Estimates for ideal, clean interfaces

| Formula | Method | Remark | Interfacial work of separation [J/m²] |
|---|---|---|---|
| body-centered cubic Ta(100)/cubic V$_3$Sb(100) interface | ML-estimated r2SCAN+rVV10 | - | 4.36 |
| Cmmm Ta5B6(010) on P-4m2 HgCdTe2(001) [zincblende (100)] | ML-estimated r2SCAN+rVV10 | this method failed a lab check: work of separation | 1.45 |